CeNiAl [Pbcm, orthorhombic] | ML-DFT (r2SCAN) | ⟨ε2^inter⟩ (800–2500 nm): 42.7
Nb4FeGe [I422, tetragonal] | ML-DFT (r2SCAN) | ε″(633 nm): 26.9
S2O5 [P2_1, monoclinic] | ML-hybrid DFT (HSE06) | predicted SOC-corrected minimum direct gap: 4.92 eV
Tl9Zn4Ni3Pd2 [P-42m] | ML-DFT (r2SCAN) | elastic stiffness C11: 86 GPa